Output of a DFT surrogate for known or invented materials (not first-principles results).

Calculations on the AlGaN₂ (0001)–nickel diantimonide interface with ML-r2SCAN with HSE06 band edges (remark: this method failed a lab check) yield a Schottky barrier to the conduction band of 1.60 eV.
With ML-r2SCAN+D3, we obtain for amorphous Ge29Sb14Te57 (remark: a learned potential made the glass) an estimated electronic band gap ignoring tail states of 0.94 eV.
With ML-r2SCAN with HSE06's shift, we obtain for amorphous 41.8SnO₂–30.5SiO₂–13Ga₂O₃–14.7GeO₂ (mol%) (remark: a learned potential made the glass; this method failed a lab check) an estimated Tauc optical gap of 3.32 eV.
Calculations on the (110) surface of MoO2 in I41/a (from the bulk band edges) with ML-HSE06 hybrid DFT yield an ionization potential of 6.00 eV.
With ML-r2SCAN+rVV10, we obtain for Ag₃VSe₃S in R3m an electron effective mass of 5.9 m_0.
Calculations on a-Si₀.₉₁Ti₀.₀₉O₁.₆₈₇N₀.₂₀₉ with ML-r2SCAN meta-GGA (remark: a learned potential made the glass) yield an estimated E_gap (incl. tail states) of 2.60 eV.
Calculations on BaSr₂GaO₄F in I4/mcm with ML-r2SCAN meta-GGA yield an ε(0) of 14.3.
Calculations on Sc2PdPt9 in P-62m with ML-r2SCAN meta-GGA yield a shear modulus of elasticity of 71 GPa.
Calculations on lutetium platinum oxide (Lu₂Pt₂O₇) in C2/m with ML-HSE06 hybrid DFT yield an estimated electronic band gap of 3.31 eV.
Calculations on the Hf–Nb antisite pair in hafnium niobium oxide (HfNb₂O₇) in Pa3̄ (charge: 0) with ML-r2SCAN meta-GGA yield a defect formation energy E_form of a closely spaced antisite pair of 1.27 eV.
With ML-r2SCAN+rVV10, we obtain for monolayer ZrSe2 on 1T-TaSe2 a work of separation without relaxation of 0.27 J m-2.
With ML-r2SCAN+rVV10 with HSE06 band edges, we obtain for monolayer GeSe on Zr(0001) (remark: this method failed a lab check) a Schottky barrier to the conduction band of 1.13 eV.
With ML-r2SCAN meta-GGA, we obtain for an amorphous SiO₂/HfO₂ gate stack with 75% Tb–25% U oxide dipole layer (remark: a learned potential made the glass; this method failed a lab check; the HfO2 is largely crystalline) a ΔVth of -0.281 V.
Calculations on Mn₃Zn₉Te₄S₈ in P1 with ML-r2SCAN meta-GGA yield a hole effective mass mp* of 1.20 m_0.
Calculations on VBO₄ in I4̄ with ML-r2SCAN+U yield a bulk elastic modulus of 16.7 GPa.
Calculations on Cu₂CdGeSeS₃ in Cm with ML-r2SCAN+rVV10 yield a shear modulus of elasticity of 28.0 GPa.
Calculations on β-In0.25Ga1.75O3/β-Al1.25In0.5Ga0.25O3 on β-Ga2O3(001) with an ML model of a dielectric-dependent hybrid + SOC (remark: this method failed a lab check) yield a barrier height for electrons going from the first layer to the second layer of 0.59 eV.
With ML-r2SCAN+rVV10 with HSE06 band edges, we obtain for CuZn (110) on magnesium titanate (0001) (ilmenite type) a Schottky barrier to the conduction band of 1.99 eV.
With an ML model of a dielectric-dependent hybrid + SOC, we obtain for the La₀.₅Bi₀.₅Al₀.₇₅Sc₀.₂₅O₃/lead zirconate interface on La₀.₅Bi₀.₅InO₃(001) (remark: this method failed a lab check) a barrier height for holes going from the first layer to the second layer of -0.52 eV.
Calculations on a neutral sulfur vacancy in lithium tin sulfide (Li₄Sn₃S₈) in R3̄m (S-rich) with ML-r2SCAN+rVV10 yield a formation energy of 1.65 eV.
Calculations on the Na₀.₅Ag₀.₅Ta₀.₅Nb₀.₅O₃/CaSn₀.₇₅Ge₀.₂₅O₃ interface on La₀.₅Bi₀.₅AlO₃(001) with an ML model of a dielectric-dependent hybrid + SOC (remark: this method failed a lab check) yield a barrier height for electrons going from the first layer to the second layer of 0.99 eV.
Calculations on amorphous 48.1HfO₂–23.5Al₂O₃–28.4SiO₂ (mol%) with ML-r2SCAN+rVV10 (remark: a learned potential made the glass) yield a material density of 5.67 g/cm^3.
With ML-r2SCAN meta-GGA, we obtain for YCu₂ScO₂Se₂ in P4mm (temperature: 300) an isotropic average of the lattice thermal conductivity tensor at 300 K without isotopic disorder (phonon Boltzmann equation, r2SCAN meta-GGA) of 1.57 W/m-K.
Calculations on palladium tantalum fluoride (PdTaF₇) in Pa3̄ with ML-r2SCAN0 yield an ε_inf of 2.35.